Machine-learning estimates for known or invented materials (not calculations):

Calculations on Cmcm ZrSi(010) on I-42d CuPN2(110), fit 3 with ML-r²SCAN+rVV10 with HSE06 band edges (remark: this method failed a lab check) yield an n-type Schottky barrier height of 2.00 eV. With ML-HSE06 with spin–orbit coupling, we obtain for AlP/AlAs0.4375P0.5625 on GaP(001) (remark: this method failed a lab check) a VBO (AlP relative to AlAs0.4375P0.5625) of -0.38 eV. Calculations on Cd(ClO4)2 in P21/c with ML-r2SCAN yield an optical permittivity ε_opt of 2.52. With ML-r2SCAN, we obtain for gallium dissolved at low concentration in cubic Mn in Im-3m, no. 229 a solution energy referenced to the solute's elemental chemical potential of -0.60 eV. Calculations on orthorhombic LiGe2P3 in Cmc21, no. 36 with ML-r2SCAN yield a r2SCAN electronic dielectric constant of 9.4. With ML-r2SCAN, we obtain for monoclinic Na2Pd(CN)4 in P21/c, no. 14 an effective mass of electrons of 2.47 m0. Calculations on Tb3ScCd2Te8 in Fd-3m with ML-G0W0 with spin-orbit coupling (remark: 4f levels left out) yield an estimated bandgap energy of 1.01 eV. With ML-r2SCAN, we obtain for ZrNi2Si2 on Ga2AsP(001) an interfacial energy of 0.93 J m-2. With ML-RPBE, we obtain for a trigonal Na2PuTiSe4(10-10) slab in P-31m, no. 162 a CO adsorption energy (RPBE) of -0.47 eV. Calculations on Cd(0001)/CaO(001) with ML-r²SCAN+rVV10 with HSE06 band edges yield an n-type Schottky barrier height of 2.73 eV. Calculations on rhombohedral PdSi64 in R-3m, no. 166 with ML-G0W0 with spin-orbit coupling yield an estimated bandgap energy of 0.92 eV. Calculations on orthorhombic SrCo4Cu2O9 in Cmcm, no. 63 with ML-r²SCAN+U and HSE06 yield an optical permittivity ε_opt of 5.65.